Estimates, from a fitted model

For each compound: ML-estimated H_V [GPa]; ML-estimated melting point [K]; ML-estimated thermal conductivity [W m⁻¹ K⁻¹]; ML-estimated Debye temperature θ_D [K]
V11Si8: 12.1 2100 8.2 640
zirconium tantalum nitride (Zr0.44Ta0.56N): 19.6 3100 29.1 530
BaLaAgS2Se: 2.17 1500 0.95 240
hafnium niobium boride (Hf0.11Nb0.89B2): 24.7 3300 77 820
scandium tin oxide (Sc2Sn2O7): 14.3 2100 3.26 600
Nb-Al compound Nb1.73Al2.27: 9.0 1900 17.8 490
potassium cerium arsenide (K2CeAs2): 1.92 1300 1.73 200
Nb2SnGd: 4.26 1900 12.6 230
SiAg8O6: 2.26 1100 1.07 190
Nb0.4Os0.6B: 19.6 2400 25.4 490
strontium lithium silicide (SrLi2Si) (Pmmn, #59): 2.36 1200 2.22 360
tantalum tungsten oxide (TaWO2) (Fm-3m, #225): 13.6 2200 13.8 340
Zr0.9Fe5.6Co0.4Sn6 (P6/mmm): 6.0 1400 4.09 350
Bi2Te2Pb2O3: 0.99 1100 0.86 180
Pd3Te2: 2.43 1200 20.8 210
CuH5Ge2Sb: 2.02 450 2.55 230
N0.2S0.8: 0.84 360 2.87 190
europium terbium copper sulfide (EuTbCuS3): 2.30 1500 1.37 270
Cd3Te2Cl2 (I2_13, #199): 0.81 890 0.56 150
CoC2Mo: 17.1 1900 28.6 640
sodium erbium strontium sulfide (NaErSrS3): 2.27 1800 2.48 300
Ta-Re compound Ta0.96Re0.04: 2.31 3000 35.5 270
erbium tin sulfide (Er2Sn2S7): 3.31 1400 0.95 280
chromium oxide (Cr0.61O0.39): 10.2 1900 8.2 510